ML estimates for known or invented materials (not first-principles results):

ML-HSE06 run on LiMgCoF6 (P21/c) finished: electronic zero-frequency reflectivity R(0) = 0.0419
ML-HSE06 run on MgSb2SnO6 (Pnc2) finished: electronic zero-frequency reflectivity R(0) = 0.121